# Neural-network predictions for possibly hypothetical materials (not first-principles results)

| compound | space group | case | functional | remark | result |
|---|---|---|---|---|---|
| Au(001) on Y2Si2O7(111) (thortveitite structure) | - | - | ML-r2SCAN+rVV10 with HSE06 band edges | - | Schottky barrier Φ_n 3.23 eV |
| Si0.21875Ge0.65625Sn0.125–Si0.53125Ge0.46875 heterointerface (substrate: Si0.9375Ge0.0625(001)) | - | - | ML-HSE06 + SOC | this method failed a lab check | electron barrier from Si0.21875Ge0.65625Sn0.125 into Si0.53125Ge0.46875 -0.02 eV |
| Al(111)/1L MoSSe (Se side down) | - | - | ML-r2SCAN+rVV10 with HSE06 band edges | this method failed a lab check | Schottky barrier Φ_n 0.68 eV |
| ScGa4Ge3N | No. 2 | neutral vacancy on the Sc sublattice, Sc-rich regime | ML-r2SCAN meta-GGA | - | ΔE_f 4.25 eV |
| bismuth (Bi) | No. 166 | single titanium impurity atom | ML-r2SCAN+rVV10 | - | E_sol relative to the pure solute element 1.36 eV |
| In0.1875Al0.8125As0.125P0.875/In0.3125Ga0.6875As on GaAs(001) | - | - | ML-HSE06 + SOC | this method failed a lab check | hole barrier from In0.1875Al0.8125As0.125P0.875 into In0.3125Ga0.6875As -0.92 eV |
| Y3C8 | No. 38 | - | ML-r2SCAN+rVV10, quasi-harmonic to first order | - | α_V/3 at room temperature (r2SCAN) 7.6 ppm/K |
| a-Ni73B25Ta2 | - | - | ML-r2SCAN meta-GGA | a learned potential made the glass | ρ 8.64 g/cc |
| Al0.8125Ga0.1875As–In0.375Ga0.625As0.5625Sb0.4375 heterointerface (substrate: In0.75Al0.25As0.1875P0.8125(001)) | - | - | ML-HSE06 + SOC | this method failed a lab check | electron barrier from Al0.8125Ga0.1875As into In0.375Ga0.625As0.5625Sb0.4375 -0.36 eV |
| Ti3YC4 | No. 65 | Y–Ti antisite pair, charge: 0 | ML-r2SCAN meta-GGA | - | formation energy of a close antisite pair 1.79 eV |
| AlCl2F | No. 71 | - | ML-r2SCAN+rVV10 | - | heat of formation -2.54 eV per atom |
| ordered MgTe0.75Se0.25 (114) | No. 115 | - | ML-r2SCAN meta-GGA | - | hydrogen adsorption energy calculated with the r²SCAN functional 1.66 eV |